Estimated by a model fitted to DFT

| formula | functional | remark | separation work [J m-2] |
|---|---|---|---|
| MoP(10-10) (P-6m2) on top of Cu<sub>2</sub>HgSiSe<sub>4</sub>(010) (Pmn2<sub>1</sub>) | ML-predicted r2SCAN+rVV10 | this method failed a lab check: work of separation | 0.86 |
| Nb<sub>2</sub>C(100) (Pnma) on top of WSe<sub>2</sub>(0001) (P6<sub>3</sub>/mmc) | ML-predicted r2SCAN+rVV10 | this method failed a lab check: work of separation | 1.28 |
| SnNb<sub>2</sub>O<sub>6</sub>(001) (C2/c) on top of SnO<sub>2</sub>(101) (P4<sub>2</sub>/mnm) | ML-predicted r2SCAN+rVV10 | - | 1.7 |
| Ag<sub>3</sub>AsS<sub>4</sub>(010) (Pmn2<sub>1</sub>) on top of CaCd<sub>2</sub>P<sub>2</sub>(10-11) (P-3m1) | ML-predicted r2SCAN+rVV10 | - | 0.58 |
| Ti<sub>5</sub>Si<sub>3</sub>(0001) (P6<sub>3</sub>/mcm) on top of Pr(0001) (P6<sub>3</sub>/mmc) | ML-predicted r2SCAN+rVV10 | - | 2.64 |
| P4/mmm MnPt(110) on P21/c NdSe2(10-2) | ML-predicted r2SCAN+rVV10 | this method failed a lab check: work of separation | 2.01 |
| HfRu(100) (Pm-3m) on top of NaRhO<sub>2</sub>(10-14) (R-3m) | ML-predicted r2SCAN+rVV10 | this method failed a lab check: work of separation | 4.66 |
| Fm-3m Au(111) on Pnma Sb2Se3(101) | ML-predicted r2SCAN+rVV10 | this method failed a lab check: work of separation | 0.72 |
| AlAs(110) (F-43m) on top of AlInAs<sub>2</sub>(100) (P-4m2) [zincblende (110)] | ML-predicted r2SCAN+rVV10 | - | 1.87 |
| ThGe(100) (Fm-3m) on top of Pt(111) (Fm-3m) | ML-predicted r2SCAN+rVV10 | - | 3.9 |
| W(100) (Im-3m) on top of Ta<sub>3</sub>Al<sub>2</sub>C(100) (P4<sub>1</sub>32) | ML-predicted r2SCAN+rVV10 | - | 6.27 |
| Pnma SrCO3(001) on P21/m HfS3(001) | ML-predicted r2SCAN+rVV10 | - | 0.29 |